Estimates, from a fitted model

# ML-estimated thermal conductivity [W/(cm K)]; ML-estimated volume per atom [Å³]; ML-estimated linear thermal expansion coefficient [10⁻⁶ K⁻¹]; ML-estimated formation enthalpy [eV/atom]
Sn$_3$Os$_{0.28}$Al$_{0.72}$ 0.12 23.9 15.8 -0.12
NaAgSe 0.0078 21.8 27.4 -0.68
MnZn$_{0.51}$Al$_{0.49}$ 0.16 14.26 17.6 -0.19
Rb$_2$Na$_3$Y$_3$W$_6$O$_{25}$ 0.017 14.58 12.4 -2.63
Ga$_3$Rh$_2$Se 0.069 16.34 12.2 -0.60
AgScS$_2$ 0.014 19.86 12.6 -1.43
In$_2$AlSb$_3$ 0.050 32.2 5.7 -0.19
Lu0.99Gd0.01I3 0.010 41.5 22.6 -1.53
LaO$_2$ 0.060 14.99 13.3 -3.27
RbGaO$_2$ 0.042 16.41 13.9 -2.14
ZnGa$_2$SnS$_6$ 0.019 22.5 9.2 -0.84
C2/c KY(TeO4)2 0.029 13.80 11.4 -1.95
B5Ba4ErO13 0.018 13.76 12.6 -3.18
Zn0.97Ga0.03GeP2 0.26 20.1 6.3 -0.28
KEr(WO$_4$)$_2$ 0.029 13.02 10.1 -2.71
H$_2$SnCO$_3$SF$_3$ 0.011 13.47 24.9 -1.49